# Learned estimates of DFT results for known or invented materials

ML-r²SCAN+rVV10 and r²SCAN predicts that VPS4 [P21/c] has a hole polaron effective mass of 2.77 m_e.
ML-r²SCAN gives Mg<sub>2</sub>HfS<sub>4</sub> [Pnma] a hole polaron effective mass of 1.47 m_e.
ML-r²SCAN gives Cu<sub>2</sub>HgGeTeS<sub>3</sub> [Cm] a hole polaron effective mass of 0.53 m_e.
ML-r²SCAN predicts that LaMgAsO [P-1] has a hole polaron effective mass of 1.24 m_e.
ML-r²SCAN predicts that AgRhSe<sub>2</sub> [R-3m] has a hole polaron effective mass of 1.05 m_e.
ML-r²SCAN predicts that MgCd2SeS2 [Pccn] has a hole polaron effective mass of 1.41 m_e.
ML-r²SCAN+rVV10 and r²SCAN predicts that Zn3CdP4O12 [C2/m] has a hole polaron effective mass of 4.9 m_e.
ML-r²SCAN+rVV10 and r²SCAN predicts that RbLaCdTe3 [Cmcm] has a hole polaron effective mass of 1.01 m_e.
ML-r²SCAN predicts that Al<sub>2</sub>MoO<sub>6</sub> [P4<sub>2</sub>/mnm] has a hole polaron effective mass of 2.81 m_e.
ML-r²SCAN predicts that NbHg<sub>3</sub>BSe<sub>4</sub>S [C2] has a hole polaron effective mass of 0.76 m_e.
ML-r²SCAN+rVV10 and r²SCAN gives Ra<sub>3</sub>Sb<sub>2</sub>O [Pbam] a hole polaron effective mass of 0.96 m_e.
ML-r²SCAN gives Ca<sub>6</sub>SeS<sub>5</sub> [C2/m] a hole polaron effective mass of 1.14 m_e.
ML-r²SCAN predicts that TbInO3 [Cmcm] has a hole polaron effective mass of 3.60 m_e.
ML-r²SCAN predicts that BiScS3 [Pnma] has a hole polaron effective mass of 1.33 m_e.
ML-r²SCAN predicts that cubic strontium magnesium tungstate has a hole polaron effective mass of 6.2 m_e.
ML-r²SCAN gives Na<sub>6</sub>La<sub>3</sub>MgCuS<sub>9</sub> [P2<sub>1</sub>/m] a hole polaron effective mass of 5.2 m_e.
ML-r²SCAN+rVV10 and r²SCAN predicts that BeIn<sub>2</sub>S<sub>3</sub> [R3] has a hole polaron effective mass of 1.08 m_e.
ML-r²SCAN+rVV10 and r²SCAN predicts that SnSe3 [P-421m] has a hole polaron effective mass of 1.06 m_e.
ML-r²SCAN predicts that Cd2GeSiP4 [I-4] has a hole polaron effective mass of 0.310 m_e.
ML-r²SCAN+rVV10 and r²SCAN predicts that Sr<sub>3</sub>ScP<sub>3</sub> [Cmce] has a hole polaron effective mass of 1.72 m_e.
ML-r²SCAN predicts that ordered Mg<sub>0.75</sub>Zn<sub>0.25</sub>O [P-43m] has a hole polaron effective mass of 9.0 m_e.
ML-r²SCAN gives Ba3PN [P4/mbm] a hole polaron effective mass of 0.53 m_e.
ML-r²SCAN predicts that Ag2AcInS4 [I-4] has a hole polaron effective mass of 0.96 m_e.
ML-r²SCAN gives TlPbOI [C2/m] a hole polaron effective mass of 1.84 m_e.
ML-r²SCAN gives NaSbTeO<sub>6</sub> [P-31c] a hole polaron effective mass of 15.1 m_e.
ML-r²SCAN+rVV10 and r²SCAN gives Bi<sub>2</sub>SnS<sub>4</sub> [Pnma] a hole polaron effective mass of 1.03 m_e.
ML-r²SCAN predicts that TiAgIn [F-43m] has a hole polaron effective mass of 1.45 m_e.
ML-r²SCAN+rVV10 and r²SCAN predicts that Te<sub>2</sub>SeO<sub>7</sub> [Pmma] has a hole polaron effective mass of 5.2 m_e.
ML-r²SCAN predicts that BaNa<sub>2</sub>O<sub>2</sub> [I4<sub>1</sub>/amd] has a hole polaron effective mass of 9.8 m_e.
ML-r²SCAN predicts that CaBiO<sub>3</sub> [C2/m] has a hole polaron effective mass of 2.67 m_e.
ML-r²SCAN predicts that samarium niobate [I4<sub>1</sub>/a] has a hole polaron effective mass of 7.3 m_e.
ML-r²SCAN+rVV10 and r²SCAN predicts that HgSr4Te5 [I4/mmm] has a hole polaron effective mass of 0.99 m_e.